Learned estimates of DFT results for known or invented materials (not calculations)

ML-r²SCAN run on barium calcium beryllium nitride (Ba2Ca4Be3N6) [#1] finished: formation energy = -1.00 eV/atom
ML-r2SCAN+rVV10 run on Mg12SbTe10I [#25] finished: formation energy = -0.94 eV/atom
ML-r2SCAN+U run on calcium zirconium molybdenum oxide (CaZrMoO6) [#163] finished: formation energy = -2.90 eV/atom
ML-r2SCAN+rVV10 run on C12H14CoF2N2O8 [C2/m] finished: formation energy = -0.65 eV/atom
ML-GGA-PBEsol run on Sr3Mg7Cd5As4P6 [#6] finished: formation energy = -0.69 eV/atom
ML-r²SCAN run on La4Co3Ni intermetallic [#25] finished: formation energy = -0.02 eV/atom
ML-HSE run on Po2ZrO6 [#14] finished: formation energy = -1.74 eV/atom
ML-r2SCAN+U+rVV10 run on yttrium vanadium oxide (YVO3) [#185] finished: formation energy = -3.28 eV/atom
ML-r²SCAN run on La5CoIn2 intermetallic [#55] finished: formation energy = -0.36 eV/atom
ML-r²SCAN run on Sr2ZrPt4Sn3 intermetallic [#115] finished: formation energy = -0.89 eV/atom
ML-r²SCAN run on LiHfGe [P4/nmm] finished: formation energy = -0.55 eV/atom
ML-r²SCAN run on Ba25Ca5Ga12Pd8 intermetallic [#12] finished: formation energy = -0.44 eV/atom
ML-r2SCAN+rVV10 run on K2Cd6Sn3 intermetallic [#189] finished: formation energy = -0.14 eV/atom
ML-r2SCAN+rVV10 run on Ta3SeI4Br3 [#186] finished: formation energy = -0.82 eV/atom
ML-r²SCAN run on MgCd7O8 [P3m1] finished: formation energy = -1.38 eV/atom
ML-r²SCAN run on GdIr2PdPt intermetallic [#164] finished: formation energy = -0.55 eV/atom